compound	space group	case	functional	result
Mg2TaN3	Cmc21	(100) surface, from the bulk band edges	ML-HSE06	ionization energy 5.3 eV
ScGeSe₃(101̄1) surface	R3̄, #148	from the bulk band edges	ML-HSE06	ionization energy 6.1 eV
MgMoIr2	I4/mmm	-	ML-r²SCAN	bare plasma frequency ωpl 5.7 eV
CsPbPS4	Pnma	-	ML-r2SCAN+rVV10	average electron effective mass 0.8 m₀